Predictions of a model fitted to DFT.

When monoclinic O$_5$Pb$_2$Sb$_2$ (P2$_1$/c, No. 14) is calculated with ML-r²SCAN (remark: without LO-TO splitting), the highest optical phonon frequency at Γ is 657 cm⁻¹.
We ran ML-r2SCANh on trigonal C$_2$N$_6$Zn$_3$Zr (P31m, No. 157) (remark: without LO-TO splitting) and found that its highest optical phonon frequency at Γ is 2069 cm⁻¹.
We ran ML-r²SCAN on monoclinic BiLuO$_3$ (C2/c, No. 15) (remark: without LO-TO splitting) and found that its highest optical phonon frequency at Γ is 649 cm⁻¹.
When orthorhombic MoO$_4$Se (Pnma, No. 62) is calculated with ML-r2SCAN+D4 (remark: without LO-TO splitting), the highest optical phonon frequency at Γ is 941 cm⁻¹.
When MgRh3Si2 (P6/mmm) is calculated with ML-r²SCAN (remark: without LO-TO splitting), the highest optical phonon frequency at Γ is 437 cm⁻¹.
We ran ML-r2SCAN+U on monoclinic Cd$_2$O$_8$Pd$_3$ (C2/m, No. 12) (remark: without LO-TO splitting) and found that its highest optical phonon frequency at Γ is 651 cm⁻¹.
We ran ML-r2SCAN+rVV10 on orthorhombic At$_2$Cl$_2$Ta (Immm, No. 71) (remark: without LO-TO splitting) and found that its highest optical phonon frequency at Γ is 298 cm⁻¹.
We ran ML-r2SCAN+rVV10 on orthorhombic Cs$_2$Mg$_2$ (Immm, No. 71) (remark: without LO-TO splitting) and found that its highest optical phonon frequency at Γ is 259 cm⁻¹.
When monoclinic rubidium cobalticyanide (P2$_1$/c, No. 14) is calculated with ML-r²SCAN (remark: without LO-TO splitting), the highest optical phonon frequency at Γ is 2262 cm⁻¹.
We ran ML-r²SCAN on TiNb2Bi2IrO12 (P1) (remark: without LO-TO splitting) and found that its highest optical phonon frequency at Γ is 845 cm⁻¹.
We ran ML-r2SCAN+rVV10 on orthorhombic SSeSi$_2$Te$_3$ (Pmm2, No. 25) (remark: without LO-TO splitting) and found that its highest optical phonon frequency at Γ is 514 cm⁻¹.
When trigonal AsMnO$_6$Ra (P312, No. 149) is calculated with ML-r2SCAN+U (remark: without LO-TO splitting), the highest optical phonon frequency at Γ is 691 cm⁻¹.
When La2Hf6IN5 (C2/c) is calculated with ML-r2SCAN+rVV10 (remark: without LO-TO splitting), the highest optical phonon frequency at Γ is 575 cm⁻¹.
We ran ML-r2SCAN+rVV10 on CuPtPS2 (Cmc21) (remark: without LO-TO splitting) and found that its highest optical phonon frequency at Γ is 491 cm⁻¹.
When monoclinic H$_5$Hg$_2$Rb (P2$_1$/m, No. 11) is calculated with ML-r2SCAN+rVV10 (remark: without LO-TO splitting), the highest optical phonon frequency at Γ is 2401 cm⁻¹.
We ran ML-r²SCAN on tetragonal BrNa$_5$O$_{16}$Si$_4$Tb$_4$ (I-4, No. 82) (remark: without LO-TO splitting) and found that its highest optical phonon frequency at Γ is 1001 cm⁻¹.